Estimates, from a fitted model

Columns: ML-estimated E_g [electron-volts]; ML-estimated mean atomic volume [Å³]; ML-estimated high-frequency dielectric constant; ML-estimated Debye temperature [K]; ML-estimated shear modulus [GPa]
Ba0.6Sr1.4ZnWO6: 3.61 12.9 4.28 365 59
Ca3SbSc3Ge2S14 (P321): 2.23 22 5.9 304 22
K5GaAs2O7: 4.22 17.8 2.76 291 17
cesium bismuth telluride CsBiTe2: 0.54 40 11.7 145 14
Ag4GeTe4: 0.75 28 11.8 135 10
Ca2NaFe2N3: 0.89 14.9 7.8 426 43
Ag2HgGa2Te5: 0.82 30 9.8 164 17
Sr5Si2Sb6 (Pbam): 0.65 33 10.8 218 22